Rough figures, taken from calculations and perturbed at random

Within approximate HSE06, Mg on Sc's site next to Si on Sc's site in cubic Sc2O3 is found to have a (+1/0) level measured from the valence band maximum of 0.88 eV.